Machine-learning estimates, not calculations

| Compound | Symmetry | System | Method | Remark | Result |
|---|---|---|---|---|---|
| HfO2 (hafnium oxide) | Pca2_1 | selenium replacing oxygen complexed with carbon replacing oxygen | ML-estimated hybrid DFT (HSE06) | shallow levels aren't counted | (4−/2−) transition level above the valence band 6.03 eV |
| alpha-Al2O3 | R-3c | Zr on Al's site next to interstitial C | ML-hybrid DFT (HSE06) | shallow levels aren't counted | (3+/5+) transition level above the valence band 1.5 eV |
| alpha-BeO | - | silicon replacing beryllium complexed with niobium replacing beryllium | ML-hybrid DFT (HSE06) | shallow levels aren't counted | (3−/−) transition level above the valence band 8.58 eV |
| hafnon (HfSiO4) | - | missing hafnium atom complexed with beryllium replacing hafnium | estimated hybrid DFT (HSE06) | shallow levels aren't counted | (2−/−) double acceptor level above the valence band 1.81 eV |
| zinc-blende GaP | F-43m | Hf on Ga's site next to interstitial N | surrogate hybrid DFT (HSE06) | shallow levels aren't counted | (0/+) donor level above the valence band 0.48 eV |
| quartz (SiO2) | P3_221 | calcium replacing silicon complexed with aluminum replacing silicon | ML-predicted hybrid DFT (HSE06) | - | complex binding energy (energy cost of separating the pair) for Al_Si (q = -1) + Ca_Si (q = -1) -> (Al_Si-Ca_Si) (q = -2) -0.24 eV |
| ordered crystalline InGaZnO4 | P2/m | phosphorus diffusing interstitially, -1 charge state | estimated hybrid DFT (HSE06) | - | migration barrier 0.95 eV |
| beta-Ga2O3 | - | native oxygen interstitial complexed with copper replacing gallium | ML-estimated hybrid DFT (HSE06) | shallow levels aren't counted | (0/+) donor level above the valence band 1.24 eV |
| C | Fd-3m | substitutional beryllium complexed with substitutional beryllium | estimated hybrid DFT (HSE06) | - | complex binding energy (energy cost of separating the pair) for Fermi energy at the valence band edge 4.24 eV |
| diamond-cubic Ge | - | substitutional indium complexed with substitutional aluminum | estimated hybrid DFT (HSE06) | shallow levels aren't counted | (2−/−) double acceptor level above the valence band 0.37 eV |
| rutile GeO2 | P42/mnm | N on O's site next to Zr on Ge's site | surrogate hybrid DFT (HSE06) | - | complex binding energy (energy cost of separating the pair) for N_O (q = 0) + Zr_Ge (q = 0) -> (N_O-Zr_Ge) (q = 0) -0.27 eV |
| wurtzite AlN | - | silicon replacing nitrogen complexed with boron replacing aluminum | surrogate hybrid DFT (HSE06) | - | complex binding energy (energy cost of separating the pair) for B_Al (q = 0) + Si_N (q = +1) -> (B_Al-Si_N) (q = +1) 1.63 eV |
| 4H-SiC | P6_3mc | scandium replacing carbon complexed with chlorine replacing carbon | ML-hybrid DFT (HSE06) | shallow levels aren't counted | (−/0) acceptor level below the conduction band 0.27 eV |
| monoclinic ZrO2 | P21/c | B on Zr's site next to Hf on Zr's site | ML-hybrid DFT (HSE06) | - | complex binding energy (energy cost of separating the pair) for B_Zr (q = -1) + Hf_Zr (q = 0) -> (B_Zr-Hf_Zr) (q = -1) 0.05 eV |
| bulk 2H-MoS2 | P6_3/mmc | scandium diffusing interstitially, +1 charge state | ML-hybrid DFT (HSE06) | - | migration barrier 1.41 eV |
| zincblende Si0.5Ge0.5 | - | oxygen in an interstitial position complexed with palladium replacing silicon, modeled as an ordered alloy | surrogate hybrid DFT (HSE06) | shallow levels aren't counted | (−/0) acceptor level above the valence band 0.52 eV |